Estimated by a model fitted to DFT

Q: What does surrogate r2SCAN give for Hf(i) carrying total charge 0 in SnO (tetragonal)?
A: The energy barrier for diffusion (excluding formation) is 1.27 eV.

Q: What does ML-estimated HSE06 give for the S_Si-Na_i complex in diamond cubic Si (remark: shallow levels aren't counted)?
A: The +2/+1 transition level relative to the CBM (downward) is 1.05 eV.

Task: estimate the surrogate HSE06 result for the nearest-neighbour configuration of substitutional F on the O site and the Sr_Si substitutional defect in low quartz (SiO2) (remark: shallow levels aren't counted).
Answer: transition level above valence band (-1/-3) 7.35 eV

Task: estimate the ML-estimated HSE06 result for the 1NN complex of Nb on the Al sublattice with interstitial Ni in θ-Al2O3.
Answer: energy gain upon Nb_Al(-1) + Ni_i(0) → Nb_Al–Ni_i(-1) 0.94 eV

Q: What does ML-estimated HSE06 give for the nearest-neighbour pair of the Ba_Si substitutional defect and one Br atom in place of a host N atom in β-Si3N4?
A: The binding energy (positive if they attract) (Ba_Si(0) + Br_N(+2) → Ba_Si–Br_N(+2)) is 1.75 eV.

Task: estimate the ML-estimated HSE06 result for the Be_Hf substitutional defect as a nearest neighbour of the P-on-O substitution in Hf0.5Zr0.5O2 in hafnia's polar orthorhombic form, with Hf and Zr in alternate (001) planes (remark: shallow levels aren't counted).
Answer: +5/+3 level relative to the VBM 1.57 eV

Q: What does estimated HSE06 give for substitutional Be on the B sublattice next to substitutional Zr on the B sublattice in hexagonal BN?
A: The binding energy (positive if they attract) (Be_B(0) + Zr_B(+1) → Be_B–Zr_B(+1)) is 0.91 eV.

Task: estimate the estimated HSE06 result for the Be_Hf substitutional defect paired with Sc on the Hf sublattice at nearest-neighbour distance in monoclinic HfO2.
Answer: complex binding energy, Be_Hf(+1) + Sc_Hf(0) → Be_Hf–Sc_Hf(+1) 1.01 eV

Q: What does ML-estimated HSE06 give for the complex formed by Fe incorporated on the Al sublattice and an interstitial vanadium atom in w-AlN?
A: The binding energy of the complex (neutral defects, energy cost of separating the pair) is 2.52 eV.

Q: What does ML-estimated HSE06 give for a B atom occupying a C site next to interstitial Na in 3C-SiC (remark: shallow levels aren't counted)?
A: The transition level above valence band (+1/0) is 0.23 eV.

Task: estimate the ML-estimated HSE06 result for C substituting for La paired with the Ni-on-La substitution at nearest-neighbour distance in hexagonal La2O3 [P-3m1] (remark: shallow levels aren't counted).
Answer: thermodynamic charge transition level (+2/+1) from the valence band 0.97 eV

Q: What does surrogate HSE06 give for a nearest-neighbor pair of an extra, interstitial Ni atom and a Nb_Ga substitution in β-Ga2O3 [C2/m]?
A: The energy gain upon Nb_Ga(+1) + Ni_i(0) → Nb_Ga–Ni_i(+1) is 0.24 eV.

Task: estimate the ML-estimated HSE06 result for substitutional Cl on the N sublattice paired with O at a N site in sinoite (Si2N2O).
Answer: binding energy (positive if they attract) (Fermi level at mid-gap) 0.09 eV

Q: What does surrogate HSE06 give for In on Ge's site next to Te on Ge's site in diamond-cubic Ge [Fd-3m]?
A: The Fermi-level-dependent binding energy at the valence band's top is 0.89 eV.

Task: estimate the ML-predicted HSE06 result for a Cu atom occupying a Hf site paired with substitutional Na on the Si sublattice in hafnon (HfSiO4).
Answer: binding energy (positive if they attract) (between neutral defects) 2.7 eV

Q: What does estimated HSE06 give for I on interstitial sites with charge -1 in TiO2 (rutile)?
A: The migration barrier is 1.15 eV.